Neural-network predictions.

[ML-r2SCAN] BGO (bismuth orthogermanate): birefringence magnitude = 0.000
[ML-r2SCAN+SOC] lanthanum orthotellurate (P2/c, monoclinic): coefficient α of the linear-in-k spin splitting in the conduction band = 0.0000 eV Å
[ML-r2SCAN+rVV10] La3PC2 (Immm): daylight transmittance of a 10 nm film = 42.2 %
[ML-r2SCAN] Sc₃GaFe₈NiSb₃ (P-3, trigonal): reflectivity (550 nm) = 49.5 %
[ML-r2SCAN+rVV10] BaGeSe₂ (P4/mmm, tetragonal): elastic stiffness C33 = 110 GPa
[ML-r2SCAN] LaRuNbO6 (P312): m*_DOS (electrons) = 10.7 mₑ
[ML-r2SCAN] CsP3O8 (P-3): transverse elastic wave velocity vt = 2.98 km/s
[ML-r2SCAN+rVV10] Sr₂SiSe₄ (P2₁/m, monoclinic): hole density-of-states effective mass = 1.37 mₑ
[ML-r2SCAN] HfZn₇Pt₉W₂ (Amm2, orthorhombic): hyperbolic bandwidth = 0.000 eV
[ML-r2SCAN+SOC] RbCa2HgF7 (P-1): spin splitting of the valence band = 0.00 meV
[ML-HSE06] Ba₂CePdO₆ (Fm-3m, cubic): estimated SOC-corrected minimum direct gap = 3.12 eV
[ML-r2SCAN+rVV10] CaV2O2F8 (C2/m): hole density-of-states effective mass = 14.4 mₑ